{"compound": "ZnSc2SiO6", "space_group": "R3, #146", "method": "ML-r2SCAN+U", "minimum lattice thermal conductivity κ_min [W/(m K)]": 1.9}
{"compound": "Li6MnNi2Mo4O18", "space_group": "I-42m, #121", "method": "ML-r2SCAN+U", "minimum lattice thermal conductivity κ_min [W/(m K)]": 1.4}
{"compound": "YbGa4Ge2", "space_group": "I4cm, #108", "method": "ML-DFT (r2SCAN)", "remark": "probably metallic, and in good metals electrons carry most of the heat", "minimum lattice thermal conductivity κ_min [W/(m K)]": 0.57}
{"compound": "HfNiCu", "space_group": "P-6m2, #187", "method": "ML-DFT (r2SCAN)", "remark": "probably metallic, and in good metals electrons carry most of the heat", "minimum lattice thermal conductivity κ_min [W/(m K)]": 0.77}
{"compound": "Sc6Mn2Sn", "space_group": "Immm", "method": "ML-DFT (r2SCAN)", "remark": "probably metallic, and in good metals electrons carry most of the heat", "minimum lattice thermal conductivity κ_min [W/(m K)]": 0.77}
{"compound": "NdAgSn", "space_group": "P6_3mc, #186", "method": "ML-DFT (r2SCAN)", "remark": "probably metallic, and in good metals electrons carry most of the heat", "minimum lattice thermal conductivity κ_min [W/(m K)]": 0.55}
{"compound": "HfCo3Sb2", "space_group": "P-3m1, #164", "method": "ML-DFT (r2SCAN)", "remark": "probably metallic, and in good metals electrons carry most of the heat", "minimum lattice thermal conductivity κ_min [W/(m K)]": 0.9}
{"compound": "α-BaZn2P2", "method": "ML-DFT (r2SCAN)", "minimum lattice thermal conductivity κ_min [W/(m K)]": 0.77}
{"compound": "Sr6IrZn2", "space_group": "P2_1/c, #14", "method": "ML-DFT (r2SCAN)", "remark": "probably metallic, and in good metals electrons carry most of the heat", "minimum lattice thermal conductivity κ_min [W/(m K)]": 0.28}
{"compound": "Ba4MnAs4", "space_group": "P4_2/nmc, #137", "method": "ML-r2SCAN+rVV10", "remark": "probably metallic, and in good metals electrons carry most of the heat", "minimum lattice thermal conductivity κ_min [W/(m K)]": 0.38}
{"compound": "PrZr2F11", "space_group": "Ibam, #72", "method": "ML-DFT (r2SCAN)", "minimum lattice thermal conductivity κ_min [W/(m K)]": 1.2}
{"compound": "BaIn8Sn2Rh5Au3", "space_group": "Cmm2, #35", "method": "ML-DFT (r2SCAN)", "remark": "probably metallic, and in good metals electrons carry most of the heat", "minimum lattice thermal conductivity κ_min [W/(m K)]": 0.56}
{"compound": "LiLu2AgTe4", "space_group": "P-4, #81", "method": "ML-r2SCAN+rVV10", "minimum lattice thermal conductivity κ_min [W/(m K)]": 0.38}
{"compound": "As2PCl2", "space_group": "P-3m1, #164", "method": "ML-r2SCAN+rVV10", "minimum lattice thermal conductivity κ_min [W/(m K)]": 0.47}
{"compound": "NbHg2Pt2F15", "space_group": "R-3, #148", "method": "ML-DFT (r2SCAN)", "minimum lattice thermal conductivity κ_min [W/(m K)]": 0.47}
{"compound": "V4ZrIr5", "space_group": "P4/mmm", "method": "ML-DFT (r2SCAN)", "remark": "probably metallic, and in good metals electrons carry most of the heat", "minimum lattice thermal conductivity κ_min [W/(m K)]": 1.0}